Cd₄Se₃S in #121; ML-r2SCAN+rVV10; mean lattice thermal conductivity with one isotope of each element at 300 K by the Boltzmann equation in r2SCAN: 6.0 W/(m K)
Ga₂In₂AuAg₃Te₈ in #81, temperature: 300; ML-r2SCAN+rVV10; mean lattice thermal conductivity with one isotope of each element at 300 K by the Boltzmann equation in r2SCAN: 0.45 W/(m K)
Mo₂Li₄Cl₃F₉ in #13, at 300 K; ML-r2SCAN+U; isotopically pure lattice thermal conductivity: 1.73 W/(m K)
InOF in #4, at 300 K; ML-r2SCAN+U; isotopically pure lattice thermal conductivity: 4.7 W/(m K)
La2GeBr2 in R-3m, at 300 K; ML-r2SCAN+rVV10; isotopically pure lattice thermal conductivity: 4.1 W/(m K)
CoSF in #12, temperature: 300; ML-r²SCAN; mean lattice thermal conductivity with one isotope of each element at 300 K by the Boltzmann equation in r2SCAN: 14.7 W/(m K)
dysprosium bismuth telluride (DyBiTe₃) in #160, at 300 K; ML-r2SCAN+rVV10; isotopically pure lattice thermal conductivity: 2.19 W/(m K)
Sr6Ni5O15 in P321, at 300 K; ML-r²SCAN; isotopically pure lattice thermal conductivity: 2.10 W/(m K)
strontium oxide (SrO₂) in #187; ML-r²SCAN; mean lattice thermal conductivity with one isotope of each element at 300 K by the Boltzmann equation in r2SCAN: 4.7 W/(m K)
KNbO₂(SeO₄)·H₂O in #14; ML-r²SCAN; mean lattice thermal conductivity with one isotope of each element at 300 K by the Boltzmann equation in r2SCAN: 1.14 W/(m K)
lead molybdenum oxide (PbMoO₄) in #88; ML-r²SCAN; mean lattice thermal conductivity with one isotope of each element at 300 K by the Boltzmann equation in r2SCAN: 1.32 W/(m K)
TiTeIrAl in #216, at 300 K; ML-r²SCAN; isotopically pure lattice thermal conductivity: 7.9 W/(m K)
ZnCO₃ in #167, at 300 K; ML-r2SCAN+U; isotopically pure lattice thermal conductivity: 5.7 W/(m K)
tin tantalum oxide (SnTa₂O₆) in #11, temperature: 300; ML-r²SCAN; mean lattice thermal conductivity with one isotope of each element at 300 K by the Boltzmann equation in r2SCAN: 2.83 W/(m K)
Mg2TeS in P-4m2, at 300 K; ML-r²SCAN; isotopically pure lattice thermal conductivity: 12.5 W/(m K)
Ba3CaTi4O12 in Im-3m, at 300 K; ML-r²SCAN; isotopically pure lattice thermal conductivity: 3.9 W/(m K)
CaScGaO4 in Imma, at 300 K; ML-r²SCAN; isotopically pure lattice thermal conductivity: 9.6 W/(m K)
C7H4O3Pb in P21/c, at 300 K; ML-r²SCAN; isotopically pure lattice thermal conductivity: 1.23 W/(m K)
Ca2YNbO6 in P21/c, at 300 K; ML-r²SCAN; isotopically pure lattice thermal conductivity: 2.97 W/(m K)
calcium tungsten fluoride (CaWF₆) in #2, at 300 K; ML-r2SCAN+U; isotopically pure lattice thermal conductivity: 1.53 W/(m K)
barium scandium silver telluride (BaScAgTe₃) in #63, at 300 K; ML-r2SCAN+rVV10; isotopically pure lattice thermal conductivity: 1.34 W/(m K)
Sn₂AlNbHfO₁₀ in #20, temperature: 300; ML-r²SCAN; mean lattice thermal conductivity with one isotope of each element at 300 K by the Boltzmann equation in r2SCAN: 8.2 W/(m K)
Zn₄RbAsP₂ in #166, at 300 K; ML-r²SCAN; isotopically pure lattice thermal conductivity: 1.55 W/(m K)
AlNS₂Cl₄ in #62, temperature: 300; ML-r2SCAN+rVV10; mean lattice thermal conductivity with one isotope of each element at 300 K by the Boltzmann equation in r2SCAN: 0.77 W/(m K)